formula & space group & case & functional & remark & result \\
\hline
Pt$_{9}$Rh$_{3}$ScTi$_{3}$ & C2/m & neutral v$_{\mathrm{Rh}}$, under rhodium-rich conditions & ML-DFT-r2SCAN & - & E$_{f}$ 1.63 eV \\
a-Ga$_{0.9}$La$_{0.1}$O$_{1.09}$N$_{0.27}$/Si interface & - & - & ML-r²SCAN with hybrid band edges & a learned potential made the glass; this method failed a lab check & electron barrier height -0.25 eV \\
C & R$\bar{3}$m & dilute-limit W incorporation & ML-r²SCAN+rVV10 & - & impurity solution energy relative to its pure element 4.71 eV \\
InNaSe$_{5}$Sr$_{5}$ & Pm & - & ML-DFT-r2SCAN & - & compression modulus 36.1 GPa \\
In(101)/PbF$_{2}$(110) stack & - & - & ML-r²SCAN+rVV10 with HSE06 band edges & - & electron Schottky barrier 1.96 eV \\
Gd2TcO5 & P4/n & - & ML-DFT-r2SCAN & - & electron band mass 2.15 m_0 \\
Br$_{4}$CdK$_{2}$ & Pbam & - & ML-DFT-r2SCAN & - & ε$_{∞}$ (r2SCAN) 3.03 \\
Eu$_{2}$InSr & Cmcm & - & ML-r²SCAN+rVV10 & - & shear modulus 12.6 GPa \\
Be$_{3}$Rh$_{4}$Se$_{12}$Zn$_{3}$ & R3 & - & an ML model of an optimally tuned hybrid with spin-orbit coupling & - & estimated bandgap energy 1.39 eV \\
Br$_{8}$Cl$_{4}$GaNa$_{2}$Tl$_{3}$ & P$\bar{1}$ & - & ML-r²SCAN+rVV10 & - & electron band mass 1.11 m_0 \\
Ca$_{3}$O$_{5}$Ti & I4/mcm & - & ML-r²SCAN+rVV10 & - & formation energy -3.32 eV atom⁻¹ \\
SrZnAsF & P4/nmm & O on F's site & ML-r²SCAN with HSE06 band edges & further charges may be stable & (0/−1) thermodynamic transition level above the valence band edge 0.01 eV \\